monoclinic Ba2CdUS6(1 0 0) surface (#12) by ML-r²SCAN+rVV10 → ionization potential (IP) 5.6 eV
orthorhombic Li2InCu2C2O6F5 (#26), T = 300 K by ML-DFT-r2SCAN → isotopically pure lattice thermal conductivity 1.6 W/m·K
ErGa3 on SiGe(110) by ML-DFT-r2SCAN → γ_int 0.6 J/m2
monoclinic KGdSiS4 (#4) by ML-DFT-HSE06 → predicted VBM–CBM gap 3.8 eV
tetragonal TlCu3Te3Pb4Se5 (#87), neutral V_Se center, Se-rich chemical potentials by ML-r²SCAN+rVV10 → defect formation enthalpy ΔHf 1.4 eV
V8Te3WO32 (P63/mmc) by ML-r²SCAN and r²SCAN+rVV10 → static dielectric constant 18
tetragonal sodium bromide (#113) by ML-r²SCAN+rVV10 → E_form -1.7 eV per atom
tetragonal aluminum orthoniobate (#109) by ML-DFT-HSE06 → ion-clamped dielectric constant 4.5
orthorhombic cobalt phosphosulphide (#29), Co_S center by ML-r²SCAN with HSE06 band edges (remark: further charges may be stable) → (+/0) level relative to the valence band maximum 0.8 eV
triclinic Sr5Hf2N6 (#2), neutral V_Hf center, Hf-rich chemical potentials by ML-DFT-r2SCAN → defect formation enthalpy ΔHf 8.2 eV
trigonal Tl4In2Ga4BiTe7 (#164) by ML-r²SCAN+rVV10 → E_form -0.4 eV per atom
junction between Al0.5625Ga0.4375As0.4375Sb0.5625 and Ga0.75In0.25As (substrate: AlP(001)) by ML-HSE06 + SOC (remark: this method failed a lab check) → conduction band offset of the second layer with respect to the first layer 0.0 eV
glassy Y/P-doped SiO2 (14 cation % Y and 7 cation % P) by ML-r²SCAN with HSE06's shift (remark: a learned potential made the glass; this method failed a lab check) → predicted Tauc bandgap Eg 6.8 eV
amorphous Ga37Ti8Se28Te27 by ML-r²SCAN with HSE06's shift (remark: a learned potential made the glass; this method failed a lab check) → predicted Tauc bandgap Eg 1.3 eV
Sc6Si3PS2 (C2/m) by ML-DFT-r2SCAN → shear elastic modulus 53 GPa
monoclinic AgGaTeS (#9) by ML-r²SCAN and r²SCAN+rVV10 → static dielectric constant 11
Cd(10-10)/ML α-In2Se3 (octahedral In down) contact by ML-r²SCAN+rVV10 → energy per unit area to separate the interface into unrelaxed slabs 0.5 J/m2
HfY electrode on SiO2 by ML-DFT-r2SCAN (remark: a learned potential made the glass; this method failed a lab check) → effective work function 3.2 eV
tetragonal YLu2Pd9O12(1 0 2) surface (#99) by ML-DFT-r2SCAN → workfunction 4.7 eV
monoclinic PtTe2S6 (#12), N_Te center by ML-DD-RSH-CAM (remark: further charges may be stable) → (0/−) level relative to the valence band maximum 0.5 eV
orthorhombic HfMoO4 (#63), neutral V_Hf center, Hf-rich chemical potentials by ML-DFT-r2SCAN → defect formation enthalpy ΔHf 8.9 eV
AlAs/GaAs0.875P0.125 on GaAs0.875P0.125(110) by ML-HSE06 + SOC (remark: this method failed a lab check) → valence band offset of the first layer with respect to the second layer -0.5 eV
NiS (2L) by ML-r²SCAN+rVV10 (remark: this method failed a lab check) → energy per unit area required to separate the layers 0.45 J/m2
LaNiSb (F-43m), O on Sb's site by ML-DFT-HSE06 (remark: further charges may be stable) → (+/0) level relative to the valence band maximum 0.2 eV
tetragonal TiCu3Co4O12 (#115) by ML-DFT-HSE06 → predicted VBM–CBM gap 0.3 eV
orthorhombic TlMnPuBr6 (#36) by ML-r²SCAN+U+rVV10 → E_form -1.4 eV per atom
monoclinic PrSiS3 (#14) by an ML model of an optimally tuned hybrid with spin-orbit coupling (remark: 4f levels left out) → predicted VBM–CBM gap 3.7 eV
YMg4N6 (C2/m), (001) surface by an ML model of the study of adsorption in HSE06+D4 (starting from r²SCAN's structures) → adsorption energy E_ads of HCOO calculated using HSE06 with the D4 dispersion correction -2.3 eV
monoclinic Tl2Cu2US4 (#12), V_S center by ML-DFT-HSE06 (remark: further charges may be stable) → (0/−) level relative to the valence band maximum 1.3 eV
orthorhombic Ba2ZnO3(0 0 1) surface (#71) by ML-DFT-r2SCAN → ionization potential (IP) 2.6 eV
orthorhombic BaCdTe2O7 (#40), Cl_O center, in the growth regime where the defect forms most readily by ML-r²SCAN with HSE06 band edges (remark: further charges may be stable) → defect formation energy at mid-gap 1.7 eV
trigonal RbUTaS6 (#149) by ML-DFT-r2SCAN → directionally averaged lattice thermal conductivity κl at 300 K for a monoisotopic composition (Peierls–Boltzmann equation, r2SCAN) 1.1 W/m·K